Values estimated by a neural network for possibly hypothetical materials (not calculations).

Formula	Symmetry	Functional	Result
DyZr2VC	P4/mmm	ML-DFT-r2SCAN	ω_p 2.23 eV
Ca2CuZn6	P-3m1	ML-DFT-r2SCAN	ω_p 5.57 eV
Er3RhIrPtZn3	No. 174	ML-DFT-r2SCAN	ω_p 3.65 eV
Pt2Bi2Te	No. 11	ML-r2SCAN+rVV10	ω_p 3.79 eV
Co2CuSn13Ru7	No. 33	ML-DFT-r2SCAN	ω_p 1.83 eV
Sr2CaRh3Sb4	P-4m2	ML-r2SCAN+rVV10	ω_p 3.62 eV
Au2InSb	P-6m2	ML-DFT-r2SCAN	unscreened plasma frequency ω_p from the r²SCAN functional 6.65 eV
IrPdZnIn	Pmmm	ML-DFT-r2SCAN	ω_p 5.38 eV